Properties predicted by machine learning for possibly hypothetical materials (not first-principles results).

According to ML-HSE06 + spin-orbit coupling, Ge/Al0.375Ga0.625P0.5Sb0.5 on Si0.75Ge0.25(001) (remark: this method failed a lab check) has a hole barrier from the first layer into the second of 0.36 eV.

According to ML-DFT-LDA, As3 Ga3 Ni4 Rh4 Sb2(001) surface (P-4m2, No. 115) has a work function of 4.99 eV.

According to ML-r²SCAN, As1 La1 Te1 Zn1(010) surface (Pmn21, No. 31) has an ionization potential of 5.23 eV.

According to ML-r²SCAN, Cu4 Mg1 Sr1(102) surface (Pmmm, No. 47) has an adsorption energy of H by r2SCAN of -0.51 eV.

At the ML-r2SCAN with HSE06's shift level, a-Al0.52Si0.48O0.39N0.9 (remark: a learned potential made the glass; this method failed a lab check) shows a predicted Tauc gap of 4.64 eV.

At the ML-r²SCAN level, Ca2N/In2AsP(001) shows an interface energy of -0.99 J/m².

According to ML-HSE, Ba4TiInCu2O11 (Fm-3m) has a predicted band gap of 0.00 eV.

According to ML-TASK, Ca1 Cd1 S4 Si1 (Ama2, No. 40) has a predicted band gap of 4.04 eV.

At the ML-r²SCAN level, Cr1 Li14 Mn10 O34 Si7 (P1, No. 1) (temp. 300 K) shows an isotopically pure lattice thermal conductivity of 4.2 W/(m K).

At the ML-r2SCAN+rVV10 level, Mo(110) on a TaSi2(10−11) substrate (remark: this method failed a lab check) shows a work of separation of 4.32 J/m².

At the ML-r2SCAN+rVV10 level, C12H12MoN2O6S (C2/c) shows a shear modulus of 7.2 GPa.

At the ML-r2SCAN+rVV10 level, the TiS2–ZrSe2 monolayer interface shows a unrelaxed work of separation of 0.24 J/m².

At the ML-r2SCAN+rVV10 level, a-ZnO–In2O3–GeO2 (67.5 mol% ZnO, 25 mol% In2O3, 7.5 mol% GeO2) (remark: a learned potential made the glass) shows a Young's modulus of 98 GPa.

According to ML-r2SCAN on a learned potential's paths, Al migration by the interstitial mechanism in TmPdAl (Pnma) (path: the easiest) has a migration barrier of 0.70 eV.

At the ML-r2SCAN+rVV10 level, amorphous Si59B21Mg13Sr7 oxynitride with 62% N (remark: a learned potential made the glass) shows a density of 2.85 g/cm³.

At the ML-r2SCAN, from the Fermi surface level, As16 Ga2 Pt7 Si14 Y1 (C2/m, No. 12) shows a mean plasma frequency of 1.91 eV.